Neural-network predictions.

| compound | symmetry | case | method | remark | result |
|---|---|---|---|---|---|
| Al₀.₃₁₂₅Ga₀.₆₈₇₅As₀.₄₃₇₅P₀.₅₆₂₅/AlAs, (001) orientation, at the in-plane lattice constant of In₀.₄₃₇₅Al₀.₅₆₂₅As | - | - | ML-HSE06 with spin–orbit coupling | this method failed a lab check | hole barrier from the first layer into the second 0.29 eV |
| MgSiN₂ | Pna2₁ | Mg on the Si site (Mg_Si), in the growth that favours it most | ML-r2SCAN with HSE06 band edges | further charges may be stable | formation energy with Fermi level in mid gap 2.32 eV |
| GaAsP (P content 43.75%)/InGaAs (In content 50%), (110) orientation, at the in-plane lattice constant of InAs₀.₃₁₂₅P₀.₆₈₇₅ | - | - | ML-HSE06 with spin–orbit coupling | this method failed a lab check | hole barrier from the first layer into the second 0.05 eV |
| Zr in contact with SiGe(110) | - | - | ML-r2SCAN with HSE06 band edges | this method failed a lab check | electron barrier 0.60 eV |
| RhIr₃Zn₃Al₉Hf₁₆ | P4mm | - | ML-r²SCAN | - | plasma frequency 2.41 eV |
| PdCaF₆(011̄2) surface | R3̄ | from the bulk band edges | ML-HSE | - | ionization energy 10.53 eV |
| Al₀.₁₈₇₅Ga₀.₈₁₂₅As₀.₈₇₅P₀.₁₂₅/ZnS₀.₅Se₀.₁₂₅Te₀.₃₇₅, (001) orientation, at the in-plane lattice constant of Zn₀.₆₂₅Cd₀.₃₇₅Se | - | - | ML-HSE06 with spin–orbit coupling | this method failed a lab check | hole barrier from the first layer into the second 0.45 eV |
| Ca₅Ge₂Si₃N₁₀ | P4̄m2 | - | ML-HSE | - | predicted band gap 3.34 eV |
| PdKPS₄ | P4₂/mnm | at 300 K | ML-r2SCAN+rVV10 | - | isotopically pure lattice thermal conductivity 1.08 W/(m K) |
| Pt₂AgInZr₁₀ | P3m1 | - | ML-r²SCAN | - | energy of formation -0.40 eV/atom |
| a-SiAlTaOx (Si:Al:Ta = 55:32:13) | - | - | ML-r²SCAN | a learned potential made the glass | predicted gap with tail states 3.92 eV |
| Al₂HgSe₂ | P6̄m2 | - | ML-r2SCAN+rVV10 | - | predicted band gap 1.31 eV |